# Learned estimates of DFT results

We ran ML-HSE06 + SOC on the SiGe (Ge content 50%)/SiGe (Ge content 34.375%) heterojunction, coherently strained to (110)-oriented Ge (remark: this method failed a lab check) and found that its E_v(Si0.5Ge0.5) - E_v(Si0.65625Ge0.34375) is 0.1 eV.
We ran ML-HSE06 + SOC on the GaPSb (Sb content 81.25%)/In0.125Al0.875As0.8125P0.1875 heterojunction, coherently strained to (110)-oriented InP (remark: this method failed a lab check) and found that its E_v(GaP0.1875Sb0.8125) - E_v(In0.125Al0.875As0.8125P0.1875) is 1.1 eV.
We ran ML-HSE06 + SOC on the In0.25Al0.75P0.4375Sb0.5625/InGaAs (In content 37.5%) heterojunction, coherently strained to (110)-oriented In0.625Ga0.375As (remark: this method failed a lab check) and found that its E_v(In0.25Al0.75P0.4375Sb0.5625) - E_v(In0.375Ga0.625As) is 0.0 eV.
When the Al0.125Ga0.875As0.5P0.5/GaAsP (P content 68.75%) heterojunction, coherently strained to (001)-oriented In0.125Al0.0625Ga0.8125As is calculated with ML-HSE06 + SOC (remark: this method failed a lab check), the E_v(Al0.125Ga0.875As0.5P0.5) - E_v(GaAs0.3125P0.6875) is 0.0 eV.
We ran ML-HSE06 + SOC on the AlAsSb (Sb content 68.75%)/InGaAs (In content 68.75%) heterojunction, coherently strained to (001)-oriented GaAs0.75Sb0.25 (remark: this method failed a lab check) and found that its E_v(AlAs0.3125Sb0.6875) - E_v(In0.6875Ga0.3125As) is 0.2 eV.
When In0.75Ga0.25As/In0.125Al0.625Ga0.25As0.3125Sb0.6875 on GaSb(001) is calculated with ML-HSE06 + SOC (remark: this method failed a lab check), the E_v(In0.75Ga0.25As) - E_v(In0.125Al0.625Ga0.25As0.3125Sb0.6875) is -0.1 eV.
We ran ML-HSE06 + SOC on the InGaAs (In content 12.5%)/AlAsSb (Sb content 12.5%) heterojunction, coherently strained to (001)-oriented In0.125Ga0.875As (remark: this method failed a lab check) and found that its E_v(In0.125Ga0.875As) - E_v(AlAs0.875Sb0.125) is 0.3 eV.
We ran ML-HSE06 + SOC on InAs/In0.625Al0.375As0.75Sb0.25 on ZnTe(001) (remark: this method failed a lab check) and found that its E_v(InAs) - E_v(In0.625Al0.375As0.75Sb0.25) is -0.1 eV.
We ran ML-HSE06 + SOC on the AlAsSb (Sb content 37.5%)/InGaAs (In content 43.75%) heterojunction, coherently strained to (001)-oriented GaAs (remark: this method failed a lab check) and found that its E_v(AlAs0.625Sb0.375) - E_v(In0.4375Ga0.5625As) is 0.0 eV.
When the InGaAs (In content 12.5%)/Ge heterojunction, coherently strained to (001)-oriented GaP is calculated with ML-HSE06 + SOC (remark: this method failed a lab check), the E_v(In0.125Ga0.875As) - E_v(Ge) is -0.5 eV.
When In0.1875Ga0.8125Sb/In0.3125Al0.6875As0.3125Sb0.6875 on GaSb(001) is calculated with ML-HSE06 + SOC (remark: this method failed a lab check), the E_v(In0.1875Ga0.8125Sb) - E_v(In0.3125Al0.6875As0.3125Sb0.6875) is 0.5 eV.
When AlAs0.75P0.25/In0.375Al0.625As0.5P0.5 on GaAs(001) is calculated with ML-HSE06 + SOC (remark: this method failed a lab check), the E_v(AlAs0.75P0.25) - E_v(In0.375Al0.625As0.5P0.5) is -0.1 eV.
We ran ML-HSE06 + SOC on the In0.5625Ga0.4375As0.0625Sb0.9375/AlGaSb (Al content 56.25%) heterojunction, coherently strained to (001)-oriented Zn0.125Cd0.875Se (remark: this method failed a lab check) and found that its E_v(In0.5625Ga0.4375As0.0625Sb0.9375) - E_v(Al0.5625Ga0.4375Sb) is 0.4 eV.
We ran ML-HSE06 + SOC on the InGaAs (In content 25%)/GaPSb (Sb content 50%) heterojunction, coherently strained to (001)-oriented Al0.0625Ga0.9375P (remark: this method failed a lab check) and found that its E_v(In0.25Ga0.75As) - E_v(GaP0.5Sb0.5) is -0.3 eV.
When In0.25Ga0.75P/Al0.9375Ga0.0625As on Si(001) is calculated with ML-HSE06 + SOC (remark: this method failed a lab check), the E_v(In0.25Ga0.75P) - E_v(Al0.9375Ga0.0625As) is 0.0 eV.
When the InAs/Al0.75Ga0.25As0.8125P0.1875 heterojunction, coherently strained to (001)-oriented InP is calculated with ML-HSE06 + SOC (remark: this method failed a lab check), the E_v(InAs) - E_v(Al0.75Ga0.25As0.8125P0.1875) is 0.4 eV.
When the In0.3125Al0.25Ga0.4375As/In0.75Al0.25As0.5625Sb0.4375 heterojunction, coherently strained to (001)-oriented GaAs is calculated with ML-HSE06 + SOC (remark: this method failed a lab check), the E_v(In0.3125Al0.25Ga0.4375As) - E_v(In0.75Al0.25As0.5625Sb0.4375) is -0.8 eV.
We ran ML-HSE06 + SOC on the AlSb/MgSeTe (Te content 62.5%) heterojunction, coherently strained to (001)-oriented GaSb (remark: this method failed a lab check) and found that its E_v(AlSb) - E_v(MgSe0.375Te0.625) is 1.4 eV.
We ran ML-HSE06 + SOC on the ZnCdSe (Zn content 25%)/Zn0.4375Cd0.3125Mg0.25S0.125Se0.875 heterojunction, coherently strained to (110)-oriented InP (remark: this method failed a lab check) and found that its E_v(Zn0.25Cd0.75Se) - E_v(Zn0.4375Cd0.3125Mg0.25S0.125Se0.875) is 0.3 eV.
We ran ML-HSE06 + SOC on the In0.1875Ga0.8125As0.625Sb0.375/In0.9375Ga0.0625P0.625Sb0.375 heterojunction, coherently strained to (001)-oriented MgSe (remark: this method failed a lab check) and found that its E_v(In0.1875Ga0.8125As0.625Sb0.375) - E_v(In0.9375Ga0.0625P0.625Sb0.375) is 0.0 eV.
We ran ML-HSE06 + SOC on GaAs0.875Sb0.125/Al0.5625Ga0.4375As0.25Sb0.75 on In0.75Al0.25As(001) (remark: this method failed a lab check) and found that its E_v(GaAs0.875Sb0.125) - E_v(Al0.5625Ga0.4375As0.25Sb0.75) is 0.0 eV.
When Si0.375Ge0.625/In0.125Al0.375Ga0.5As on Si0.5Ge0.5(001) is calculated with ML-HSE06 + SOC (remark: this method failed a lab check), the E_v(Si0.375Ge0.625) - E_v(In0.125Al0.375Ga0.5As) is 0.3 eV.
We ran ML-HSE06 + SOC on the GaPSb (Sb content 87.5%)/In0.625Al0.1875Ga0.1875As0.4375Sb0.5625 heterojunction, coherently strained to (001)-oriented InP (remark: this method failed a lab check) and found that its E_v(GaP0.125Sb0.875) - E_v(In0.625Al0.1875Ga0.1875As0.4375Sb0.5625) is 0.1 eV.
When the InGaAs (In content 12.5%)/In0.5Ga0.5As0.3125P0.6875 heterojunction, coherently strained to (001)-oriented InAs is calculated with ML-HSE06 + SOC (remark: this method failed a lab check), the E_v(In0.125Ga0.875As) - E_v(In0.5Ga0.5As0.3125P0.6875) is 0.3 eV.
When the In0.0625Ga0.9375As0.4375P0.5625/GaAlP (Ga content 68.75%) heterojunction, coherently strained to (001)-oriented AlAs0.3125P0.6875 is calculated with ML-HSE06 + SOC (remark: this method failed a lab check), the E_v(In0.0625Ga0.9375As0.4375P0.5625) - E_v(Ga0.6875Al0.3125P) is 0.4 eV.
When the GaAsSb (Sb content 87.5%)/InAlAs (In content 18.75%) heterojunction, coherently strained to (001)-oriented GaAs is calculated with ML-HSE06 + SOC (remark: this method failed a lab check), the E_v(GaAs0.125Sb0.875) - E_v(In0.1875Al0.8125As) is 1.4 eV.
We ran ML-HSE06 + SOC on the InGaAs (In content 68.75%)/In0.625Al0.1875Ga0.1875As0.5Sb0.5 heterojunction, coherently strained to (001)-oriented InAs (remark: this method failed a lab check) and found that its E_v(In0.6875Ga0.3125As) - E_v(In0.625Al0.1875Ga0.1875As0.5Sb0.5) is -0.2 eV.
We ran ML-HSE06 + SOC on the CdMgTe (Cd content 87.5%)/CdMgTe (Cd content 81.25%) heterojunction, coherently strained to (001)-oriented CdTe (remark: this method failed a lab check) and found that its E_v(Cd0.875Mg0.125Te) - E_v(Cd0.8125Mg0.1875Te) is 0.0 eV.
When the Zn0.375Mg0.625Se0.375Te0.625/In0.625Al0.375As0.9375P0.0625 heterojunction, coherently strained to (001)-oriented In0.96Ga0.04P is calculated with ML-HSE06 + SOC (remark: this method failed a lab check), the E_v(Zn0.375Mg0.625Se0.375Te0.625) - E_v(In0.625Al0.375As0.9375P0.0625) is -0.3 eV.
When the InAlAs (In content 50%)/GaAsSb (Sb content 37.5%) heterojunction, coherently strained to (001)-oriented In0.375Al0.625As is calculated with ML-HSE06 + SOC (remark: this method failed a lab check), the E_v(In0.5Al0.5As) - E_v(GaAs0.625Sb0.375) is -0.6 eV.
We ran ML-HSE06 + SOC on In0.3125Ga0.6875As0.5625Sb0.4375/In0.3125Ga0.6875As0.5P0.5 on GaAs(001) (remark: this method failed a lab check) and found that its E_v(In0.3125Ga0.6875As0.5625Sb0.4375) - E_v(In0.3125Ga0.6875As0.5P0.5) is 0.9 eV.
We ran ML-HSE06 + SOC on the In0.3125Al0.6875As0.25Sb0.75/AlSb heterojunction, coherently strained to (001)-oriented Al0.4375Ga0.5625Sb (remark: this method failed a lab check) and found that its E_v(In0.3125Al0.6875As0.25Sb0.75) - E_v(AlSb) is 0.1 eV.